Estimates, from a fitted model

# ML-estimated rigidity [GPa]; ML-estimated ΔH_f [eV/at.]; ML-estimated melting point [K]
Ta6Te5 | 31 -0.36 1900
K2O2Sr | 24 -2.02 1400
FV | 37 -2.04 1500
Te9Cu0.97Na0.03 | 13 0.00 630
CeTa | 26 0.02 1600
Cr2GeIr | 79 -0.23 1700
Mg1.9Zn0.1Si0.44Sn0.55Bi0.01 | 37 -0.24 1100
I4/mmm HoBe12 | 120 -0.19 1900
Mg1.5Ge0.5Si0.44Pd0.55Bi0.01 | 49 -0.48 1200
Mg0.0207Al1.9Ca0.081Zn0.0483Fe2.925Si3O12 | 90 -2.75 1700
Fm-3m SrSb | 21 -1.07 1500
PrBe2AgSn2 | 45 -0.37 1300
Fd-3m Mg2Pd | 27 -0.52 1100
TaIn2SnF13 | 15 -2.83 740
AsTaO4 | 45 -2.32 1300
Pnma CoGa2Fe | 78 -0.23 1300